Surrogate-model predictions

| Formula | Space group | Case | Theory | Remark | Result |
|---|---|---|---|---|---|
| ZB InP | - | complex of indium-site sodium and manganese in an interstitial position (Na_In–Mn_i) | surrogate HSE06 | shallow levels aren't counted | acceptor ionization energy (0/-1) 1.19 eV |
| β-Ga2O3 | C2/m, No. 12 | complex of gallium-site antimony and an oxygen vacancy defect (SbGa–VO) | estimated HSE06 | shallow levels aren't counted | transition level ε(+4/+2) measured down from the CBM 2.68 eV |
| monoclinic HfO2 | P21/c | F on O's site next to La on Hf's site | surrogate HSE06 | shallow levels aren't counted | transition level ε(+2/+1) measured from the VBM 0.2 eV |
| alpha-quartz SiO2 | P3221 | Zn on Si's site next to interstitial Be | ML-predicted HSE06 | shallow levels aren't counted | transition level ε(+1/0) measured from the VBM 2.4 eV |
| zinc-blende ZnS | - | antimony hopping between interstitial positions, 1+ charge state | ML-predicted HSE06 | - | migration barrier 0.79 eV |
| ZnGaInO4 | P2/m, No. 10 | complex of oxygen-site iodine and indium-site titanium (IO–TiIn), ordered arrangement of the alloy atoms | surrogate HSE06 | - | association energy (positive = bound) for I_O (q = +1) + Ti_In (q = +1) → (I_O–Ti_In) (q = +2) -0.21 eV |
| α-Al2O3 | R-3c | O on Al's site next to interstitial Fe | estimated HSE06 | shallow levels aren't counted | transition level ε(+4/+3) measured down from the CBM 7.27 eV |
| cubic diamond (C) | - | complex of a substitutional magnesium impurity and vanadium in an interstitial position | ML-HSE06 | - | association energy (positive = bound) for Mg_C (q = -1) + vanadium_i (q = +1) → (Mg_C–vanadium_i) (q = 0) 4.92 eV |
| zinc-blende GaAs | F-43m, No. 216 | complex of gallium-site beryllium and gallium-site germanium (BeGa–GeGa) | ML-HSE06 | - | association energy (positive = bound) for Be_Ga (q = -1) + Ge_Ga (q = +1) → (Be_Ga–Ge_Ga) (q = 0) 0.27 eV |
| AlAs | F-43m | N migration by the vacancy mechanism, zinc-blende, on As's site, paired with a vacancy of As, charge -1 | surrogate HSE06 | - | migration barrier 2.55 eV |
| alpha-GaN | - | complex of nitrogen-site arsenic and fluorine in an interstitial position (As_N–F_i) | estimated HSE06 | - | association energy (positive = bound) for As_N (q = +1) + F_i (q = +1) → (As_N–F_i) (q = +2) 1.42 eV |
| diamond cubic Si | Fd-3m, No. 227 | complex of a substitutional silver impurity and a lattice vacancy (AgSi–VSi) | ML-estimated HSE06 | - | association energy (positive = bound) for Ag_Si (q = +1) + Vac_Si (q = 0) → (Ag_Si–Vac_Si) (q = +1) 3.01 eV |
| ordered Hf0.5Zr0.5O2 | Pc, No. 7 | complex of oxygen-site sulfur and zirconium-site titanium (SO–TiZr), ordered arrangement of the alloy atoms | ML-predicted HSE06 | shallow levels aren't counted | transition level ε(+2/0) measured from the VBM 2.2 eV |
| 4H-SiC | P63mc | interstitial Fe next to interstitial H | ML-estimated HSE06 | - | association energy (positive = bound) for Fe_i (q = +1) + H_i (q = -1) → (Fe_i–H_i) (q = 0) 1.33 eV |
| bulk 2H-WS2 | - | palladium hopping between interstitial positions, neutral charge state | ML-estimated r2SCAN | - | migration barrier 1.15 eV |
| zircon-type HfSiO4 | - | complex of silicon-site arsenic and hafnium-site magnesium (AsSi–MgHf) | ML-HSE06 | shallow levels aren't counted | transition level ε(+1/-1) measured from the VBM 0.67 eV |
| wurtzite AlN | P6_3mc, No. 186 | complex of nitrogen-site iodine and aluminum-site tantalum (IN–TaAl) | surrogate HSE06 | - | association energy (positive = bound) for I_N (q = 0) + Ta_Al (q = +1) → (I_N–Ta_Al) (q = +1) 1.46 eV |
| zinc-blende CdTe | - | sulfur hopping between interstitial positions, 2- charge state | ML-estimated r2SCAN | - | migration barrier 1.03 eV |
| baddeleyite (ZrO2) | - | complex of zirconium-site yttrium and manganese in an interstitial position (Y_Zr–Mn_i) | ML-predicted HSE06 | - | association energy (positive = bound) for Y_Zr (q = -1) + Mn_i (q = +2) → (Y_Zr–Mn_i) (q = +1) 0.62 eV |
| rutile SnO2 | P42/mnm | Hf on Sn's site next to Na on Sn's site | surrogate HSE06 | - | association energy (positive = bound) for Hf_Sn (q = +1) + Na_Sn (q = +1) → (Hf_Sn–Na_Sn) (q = +2) 0.7 eV |
| cubic scandium oxide | Ia-3, No. 206 | complex of sodium at the scandium position and sodium at the scandium position | estimated HSE06 | - | association energy (positive = bound) for Na_Sc (q = -2) + Na_Sc (q = 0) → (Na_Sc–Na_Sc) (q = -2) 0.73 eV |
| wurtzite ZnO | P63mc | Ca on Zn's site next to Si on Zn's site | ML-estimated HSE06 | - | association energy (positive = bound) for neutral pair from neutral constituents 0.14 eV |
| wurtzite BeO | - | arsenic hopping between interstitial positions, 3+ charge state | ML-estimated r2SCAN | - | migration barrier 2.06 eV |
| c-In2O3 | - | complex of indium-site arsenic and indium-site titanium (AsIn–TiIn) | ML-HSE06 | - | association energy (positive = bound) for As_In (q = 0) + Ti_In (q = +1) → (As_In–Ti_In) (q = +1) 0.24 eV |
| rhombohedral perovskite AlLaO3 | - | complex of oxygen-site carbon and aluminum-site zirconium (CO–ZrAl) | surrogate HSE06 | - | association energy (positive = bound) for Fermi level at the conduction band minimum 0.7 eV |
| ZnTe | F-43m | vanadium migration by the interstitial mechanism, zinc-blende, charge +2 | ML-r2SCAN | - | migration barrier 1.27 eV |
| argutite (GeO2) | - | complex of germanium-site silver and germanium-site antimony (AgGe–SbGe) | surrogate HSE06 | - | association energy (positive = bound) for Ag_Ge (q = -1) + Sb_Ge (q = +1) → (Ag_Ge–Sb_Ge) (q = 0) 0.59 eV |
| garnet Al5Y3O12 | - | iron hopping between interstitial positions, neutral charge state | ML-predicted r2SCAN | - | migration barrier 0.43 eV |
| hexagonal La2O3 | P-3m1, No. 164 | complex of lanthanum-site strontium and cobalt in an interstitial position (Sr_La–Co_i) | surrogate HSE06 | shallow levels aren't counted | transition level ε(-1/-2) measured from the VBM 4.86 eV |
| MgO | Fm-3m | Sr on Mg's site next to interstitial H | ML-predicted HSE06 | - | association energy (positive = bound) for neutral pair from neutral constituents 0.11 eV |
| diamond-cubic Ge | - | complex of a substitutional nitrogen impurity and fluorine in an interstitial position (N_Ge–F_i) | ML-predicted HSE06 | - | association energy (positive = bound) for N_Ge (q = -1) + F_i (q = -1) → (N_Ge–F_i) (q = -2) 0.31 eV |
| tetragonal TiSrO3 | - | complex of strontium-site antimony and nitrogen in an interstitial position (Sb_Sr–N_i) | ML-HSE06 | - | association energy (positive = bound) for Sb_Sr (q = +1) + N_i (q = -1) → (Sb_Sr–N_i) (q = 0) 0.74 eV |